Surrogate-model predictions

Within ML-estimated r²SCAN+rVV10, Au(111) on Ta2O5(110) (B-type pentoxide structure) (remark: this method failed a lab check: a work of adhesion's change between two substrates) is found to have an interface separation energy of 0.7 J/m2.